Surrogate-model predictions for known or invented materials

Hf5BP4 (space group P1, no. 1) by ML-r2SCAN => cell volume per atom 17 Å³/atom